Surrogate-model predictions

At the estimated HSE06 level, Mo on Hf's site next to O on Hf's site in monoclinic HfO2 shows an equilibrium binding energy at mid-gap of 0.65 eV.
At the surrogate HSE06 level, the B_Si-Na_C pair in 4H-SiC in P63mc shows a complex binding energy, B_Si(-1) + Na_C(-1) → B_Si–Na_C(-2) of 1.05 eV.
According to ML-predicted HSE06, Y substituting for Si next to a F_i interstitial in hafnon (HfSiO4) has a complex binding energy, Y_Si(0) + F_i(0) → Y_Si–F_i(0) of 1.55 eV.
At the estimated HSE06 level, a zirconium interstitial beside titanium at a zirconium site in m-ZrO2 shows a binding energy (positive if they attract) (between neutral defects) of 2.07 eV.
At the ML-HSE06 level, a complex of the Mn_Ga substitutional defect and a single La atom replacing Ga at nearest-neighbour separation in wurtzite GaN shows a binding energy (positive if they attract) (La_Ga(0) + Mn_Ga(+2) → La_Ga–Mn_Ga(+2)) of 0.36 eV.
According to ML-predicted HSE06, a complex of an extra Li atom between lattice sites and one I atom in place of a host O atom at nearest-neighbour separation in corundum (Al2O3) has a binding energy of the complex formed via I_O(-1) + Li_i(-1) → I_O–Li_i(-2) of 0.92 eV.
According to ML-estimated HSE06, La on In's site next to Zn on In's site in bixbyite In2O3 has a binding energy (positive if they attract) (La_In(0) + Zn_In(0) → La_In–Zn_In(0)) of 0.43 eV.
At the ML-estimated HSE06 level, the Ge_Hf substitutional defect immediately neighbouring Mn at a site normally held by Hf in HfZrO4 in Pc (an ordered alloy) shows a binding energy of the -5 complex of -0.57 eV.
According to ML-estimated HSE06, an extra Mn atom between lattice sites next to the Li_i defect in silicon has a binding energy of the complex formed via Li_i(+1) + Mn_i(0) + e⁻ → Li_i–Mn_i(0) of 0.49 eV.
According to ML-r2SCAN, the interstitial Fe atom, q = +3 in WSe2 in P63/mmc (bulk 2H) has a rate-limiting migration barrier of 1.06 eV.
At the ML-predicted HSE06 level, a nearest-neighbor pair of a vacant germanium site and gold replacing a germanium atom in diamond-cubic Ge in Fd-3m shows a binding energy of the neutral pair of 0.66 eV.
At the surrogate HSE06 level, the As-on-N substitution adjacent to the Sn_Al substitutional defect in wurtzite AlN in P63mc (remark: shallow levels aren't counted) shows a transition level above valence band (+1/-1) of 4.29 eV.
At the ML-estimated HSE06 level, the H_i-Mn_i complex in wurtzite ZnO shows a binding energy for all-neutral constituents of 0.38 eV.
According to ML-estimated r2SCAN, Hf migration by the interstitial mechanism in GaAs in F-43m (zinc-blende, charge +2) has a migration barrier of 1.62 eV.
At the ML-HSE06 level, the nearest-neighbour pair of the Sc-on-Ge substitution and As substituting for Ge in rutile GeO2 (remark: shallow levels aren't counted) shows a transition level above valence band (+1/0) of 0.23 eV.
At the ML-HSE06 level, one Ni atom in an interstitial position and an empty Ti lattice site side by side in anatase TiO2 (remark: shallow levels aren't counted) shows a -2/-3 level, VBM-referenced of 2.99 eV.